Properties predicted by machine learning for real and hypothetical materials

1. triclinic Lu₃BaO₆(012) slab [No. 2]: ML-r2SCAN surface energy σ 0.8 J/m2